# Predictions of a model fitted to DFT for materials that may not exist (not calculations)

Calculations on Rb₆Mg₃Si₃Te₂S₁₄ [P1̄, no. 2] with ML-DD-r2SCANH with spin-orbit coupling yield an estimated E_gap of 3.39 eV.

Calculations on Rb2W2O7 [P21/c] with ML-GW (G₀W₀@HSE06) yield an estimated E_gap of 4.98 eV.

Calculations on CsNaAl₂BiTe₃S₆ [P2₁, no. 4] with ML-HSE06 yield an estimated E_gap of 0.96 eV.

Calculations on Ca₂Tl₁₂Sn₃GeS₁₆ [P1̄, no. 2] with ML-HSE06 yield an estimated E_gap of 2.04 eV.

With ML-HSE06, we obtain for Zn₁₆Al₁₆O₁₅N₁₆Se [Cm, no. 8] an estimated E_gap of 3.31 eV.

Calculations on Pr₆OsBr₁₀ [P1̄, no. 2] with ML-HSE06 (remark: 4f levels left out) yield an estimated E_gap of 0.61 eV.

Calculations on Cu2MgSnTe4 [I-42m] with ML-DD-r2SCANH with spin-orbit coupling yield an estimated E_gap of 0.73 eV.

With ML-HSE06, we obtain for K2BeSnS4 [I-4] an estimated E_gap of 3.56 eV.

With ML-GW (G₀W₀@r2SCAN), we obtain for Cr₁₆Ge₇CO₅₆ [R3̄, no. 148] an estimated E_gap of 2.51 eV.

Calculations on TlLiPaTe₃ [Cmcm, no. 63] with ML-HSE06 yield an estimated E_gap of 1.92 eV.

Calculations on Bi₆CrO₉Cl₆ [C2/m, no. 12] with ML-HSE06 yield an estimated E_gap of 1.82 eV.

With ML-HSE06, we obtain for SbHfSe₃ [P2₁/m, no. 11] an estimated E_gap of 0.00 eV.